Surrogate-model predictions

ML-estimated r²SCAN+rVV10 predicts that Pt(111) on top of MoB2(10−14) (rhombohedral MoB2 type) (remark: this method has passed no lab check, and failed one on pairs that react) has an interface separation energy of 4.01 J/m^2.
ML-estimated r²SCAN+rVV10 gives an antifluorite Ir2P(111)/tetragonal TaRu(110) stack a work of separation per unit area of 4.77 J/m^2.
ML-estimated r²SCAN+rVV10 gives a monoclinic TiO(201)/cubic Ge(110) stack (remark: this method failed a lab check: work of separation) a work of separation per unit area of 2.07 J/m^2.
ML-estimated r²SCAN+rVV10 predicts that an orthorhombic Nb2B3(010)/D0a Cu3Al(100) stack has a work of separation per unit area of 3.73 J/m^2.
ML-estimated r²SCAN+rVV10 predicts that Pnnm Pd2B(101) on P63/mmc Zr2InN(0001) has a work of separation per unit area of 4.57 J/m^2.
ML-estimated r²SCAN+rVV10 gives a rhombohedral Ni3S2(10-11)/CrSi2-type TaGe2(10-11) stack a work of separation per unit area of 1.74 J/m^2.
ML-estimated r²SCAN+rVV10 gives a tetragonal Ti5Te4(110)/hexagonal Be(0001) stack a work of separation per unit area of 1.04 J/m^2.
ML-estimated r²SCAN+rVV10 predicts that a B35 CoSn(10-10)/orthorhombic ScGe(001) stack has a work of separation per unit area of 2.57 J/m^2.
ML-estimated r²SCAN+rVV10 gives a hexagonal CuS(0001)/face-centered cubic Pt(111) stack a work of separation per unit area of 2.31 J/m^2.
ML-estimated r²SCAN+rVV10 gives a FeB-type ZrGe(001)/tetragonal ScVO4(100) stack (remark: this method failed a lab check: work of separation) a work of separation per unit area of 0.89 J/m^2.
ML-estimated r²SCAN+rVV10 predicts that a body-centered cubic V(110)/tetragonal Ba2SnO4(001) stack (remark: this method failed a lab check: work of separation) has a work of separation per unit area of 1.2 J/m^2.
ML-estimated r²SCAN+rVV10 predicts that Fm-3m Co2MnSn(100) on Im-3m Mo(100) has a work of separation per unit area of 4.89 J/m^2.
ML-estimated r²SCAN+rVV10 predicts that a rhombohedral RbLuS2(10-14)/tetragonal Bi2O2Se(103) stack has a work of separation per unit area of 0.94 J/m^2.
ML-estimated r²SCAN+rVV10 gives a β-Mn-type Mo3Al2C(110)/orthorhombic ScAlN2(110) [wurtzite (10-10)] stack (remark: this method failed a lab check: work of separation) a work of separation per unit area of 2.84 J/m^2.
ML-estimated r²SCAN+rVV10 predicts that an orthorhombic PdGe(011)/body-centered cubic V(111) stack has a work of separation per unit area of 4.03 J/m^2.
ML-estimated r²SCAN+rVV10 predicts that a cubic LaPt2(111)/wurtzite-derived Zn2PN3(100) stack (remark: this method failed a lab check: work of separation) has a work of separation per unit area of 1.84 J/m^2.
ML-estimated r²SCAN+rVV10 predicts that a tetragonal ScVO4(100)/rhombohedral CuRhO2(10-14) stack has a work of separation per unit area of 0.92 J/m^2.
ML-estimated r²SCAN+rVV10 predicts that a monoclinic SrBi2O4(100)/orthorhombic Ag2O3(010) stack has a work of separation per unit area of 1.01 J/m^2.
ML-estimated r²SCAN+rVV10 gives Pt3Sn(111) on top of CaO(001) (rock salt type) (remark: this method failed a lab check: a work of adhesion's change between two substrates) an interface separation energy of 0.96 J/m^2.
ML-estimated r²SCAN+rVV10 gives Fm-3m LaTe(100) on Pm-3m Ti3InN(100) a work of separation per unit area of 1.33 J/m^2.
ML-estimated r²SCAN+rVV10 predicts that a hexagonal Ru(0001)/CaCu5-type YCo5(0001) stack has a work of separation per unit area of 4.43 J/m^2.
ML-estimated r²SCAN+rVV10 predicts that a monoclinic TaSb2(20-1)/tetragonal Zr2Ni(211) stack has a work of separation per unit area of 2.68 J/m^2.
ML-estimated r²SCAN+rVV10 predicts that Ia-3d Y3Al5O12(110) on Fm-3m PbF2(110) has a work of separation per unit area of 1.33 J/m^2.
ML-estimated r²SCAN+rVV10 predicts that a rutile-type RuO2(100)/tetragonal WSi2(110) stack has a work of separation per unit area of 2.99 J/m^2.